Calculated results with some random noise added

Formula  Space group  Case  Method  Remark  Result
silicon  -  selenium–arsenic defect pair (Se_Si–As_Si)  approximate HSE06  at or just beyond a band edge in HSE06  transition level above valence band (+2/+1) -0.19 eV
polar orthorhombic hafnium oxide  Pca21, orthorhombic  hydrogen–carbon defect pair (H_i–C_O)  approximate HSE06  C_O–H_i(+5) may not be converged  transition level above valence band (+5/+3) 3.03 eV
alpha-Al2O3  R-3c  Si on Al's site next to Ti on Al's site  approximate HSE06  -  transition level above valence band (+1/0) 5.85 eV
baddeleyite (zirconia)  -  vacancy–nitrogen defect pair (V_O–N_O)  approximate HSE06  at or just beyond a band edge in HSE06  transition level above valence band (-1/-2) 5.46 eV
4H-silicon carbide  -  oxygen–oxygen defect pair (O_i–O_i)  approximate HSE06  -  transition level above valence band (0/-2) 2.21 eV
gallium nitride  -  vacancy–calcium defect pair (V_N–Ca_Ga)  approximate HSE06  -  transition level above valence band (+2/+1) 1.25 eV
aluminum nitride  -  sulfur–gallium defect pair (S_N–Ga_Al)  approximate HSE06  -  transition level above valence band (+1/0) 5.14 eV